Neural-network predictions for materials that may not exist.

amorphous Si–Sb–Se (18 at.% Si, 9 at.% Sb and 73 at.% Se) by ML-r2SCAN+D3 (remark: a learned potential made the glass) -> formation energy -0.24 eV atom⁻¹
amorphous Ge71Pd15Al14 oxide by ML-r2SCAN+rVV10 (remark: a learned potential made the glass) -> gravimetric density 3.89 g/cm³
triclinic Nb12FeBi3O36 (P1, No. 1) by ML-r2SCAN -> modulus of rigidity 59 GPa
orthorhombic Sn7TiO16 (Immm, No. 71) by ML-r2SCANh -> total (electronic + ionic) dielectric constant 14.2
Mg5Ga2 on SiGe(110) by ML-r2SCAN with HSE06 band edges (remark: this method failed a lab check) -> Schottky barrier Φn 0.69 eV
PoTe3 (P21/m) by ML-r2SCAN+rVV10 -> Drude plasma frequency 6.82 eV
amorphous Co–Cu–H (83 at.% Co, 13 at.% Cu and 4 at.% H, mass density 1.956 g cm⁻³) by ML-r2SCAN+rVV10 (remark: a learned potential made the glass) -> modulus of elasticity in tension 143 GPa
monoclinic Ta3HfN4 (C2/m, No. 12) by ML-r2SCAN -> incompressibility 328 GPa
orthorhombic Cr2S2BrI (Pmm2, No. 25) by ML-HSE06 -> predicted band gap 1.23 eV
Fe(110) on a SnO2(100) substrate by ML-r2SCAN+rVV10 with HSE06 band edges -> Schottky barrier Φn -0.39 eV
CuPd(110) on a PbF2(110) substrate by ML-r2SCAN+rVV10 with HSE06 band edges -> Schottky barrier Φn 2.74 eV
orthorhombic Cu8V3O9 (Cmmm, No. 65) by ML-r2SCAN -> Drude plasma frequency 1.55 eV
HgI2(001)/rhombohedral BaTiO3(11-20) junction by ML-r2SCAN+rVV10 (remark: this method failed a lab check) -> work of separation W_sep 0.30 J/m²
Al0.1875Ga0.8125As0.75P0.25–AlAs0.5Sb0.5 heterointerface, (001) orientation, at the in-plane lattice constant of InP by ML-HSE06 + spin-orbit coupling (remark: this method failed a lab check) -> conduction-band offset (AlAs0.5Sb0.5 minus Al0.1875Ga0.8125As0.75P0.25) 0.41 eV
CrGe on H-terminated diamond(001) by ML-r2SCAN with HSE06 band edges (remark: this method failed a lab check) -> Schottky barrier Φn 4.91 eV
orthorhombic Zn5CuY6 (Cmmm, No. 65) by ML-r2SCAN -> Drude plasma frequency 3.47 eV
monoclinic BiGdTe3 (P21/m, No. 11) by ML-HSE06 -> clamped-ion dielectric permittivity ε(∞) 11.4
cubic Sn (Fd-3m, No. 227), isolated Fe impurity by ML-r2SCAN -> heat of solution with respect to the pure elemental solute 2.20 eV
amorphous Hf23Se12Te65 by ML-r2SCAN+rVV10 (remark: a learned potential made the glass) -> modulus of elasticity in tension 26.7 GPa
Ba4As2O(101)/Ge(110) interface, lattice match 3 by ML-r2SCAN+rVV10 with HSE06 band edges -> valence-band offset (Ba4As2O minus Ge) -0.63 eV
Pnnm OsP2(101) on P63/mmc N(0001) by ML-r2SCAN+rVV10 (remark: this method failed a lab check) -> work of separation W_sep 0.32 J/m²
amorphous Sb–Se (27 at.% Sb and 73 at.% Se) by ML-r2SCAN+D3 (remark: a learned potential made the glass) -> predicted bandgap energy with band tails omitted 0.98 eV
Cd in hcp Co at 450 K by ML-r2SCAN -> Gibbs energy of GB segregation -0.60 eV
orthorhombic In4Pd2Sc5 (Fmmm, No. 69), neutral vacancy on the Pd sublattice, Pd-rich by ML-r2SCAN -> formation enthalpy 2.27 eV
orthorhombic Sr3Ni4Ge6Ir2 (Cmcm, No. 63) by ML-r2SCAN -> mean linear CTE at 300 K 12.3 ppm/K
amorphous Ge–Sb–Te–Se (16 at.% Ge, 5 at.% Sb, 30 at.% Te and 49 at.% Se) by ML-r2SCAN+rVV10 (remark: a learned potential made the glass) -> modulus of elasticity in tension 16.2 GPa
hexagonal Bi6Cd4Te11S2 (P63mc, No. 186) by ML-rev-vdW-DF2 -> predicted band gap 0.43 eV
Y2Sc4O9 (P63cm), neutral O vacancy, O-rich by ML-r2SCAN -> formation enthalpy 6.44 eV
La9Ni2Ru (Cm) by ML-r2SCAN, quasi-harmonic to first order -> average linear CTE at 300 K (r2SCAN) 9.9 ppm/K
monoclinic GaHf2Ge (P21/m, No. 11) by ML-r2SCAN -> enthalpy of formation -0.68 eV atom⁻¹
In0.9375Al0.0625P–GaAs0.0625Sb0.9375 heterointerface, (001) orientation, at the in-plane lattice constant of GaSb by ML-HSE06 + spin-orbit coupling (remark: this method failed a lab check) -> valence-band offset (In0.9375Al0.0625P minus GaAs0.0625Sb0.9375) -0.80 eV
amorphous niobium tantalum lanthanum oxide (Ta/(Nb+Ta+La) = 0.33, La/(Nb+Ta+La) = 0.18) by ML-r2SCAN+rVV10 (remark: a learned potential made the glass) -> gravimetric density 5.81 g/cm³